{"formula": "tetragonal TaO2(110)/cubic CoSi(100), fit 4", "xc": "ML-r2SCAN+rVV10", "remark": "this method failed a lab check", "ideal work of separation [J m⁻²]": 1.7}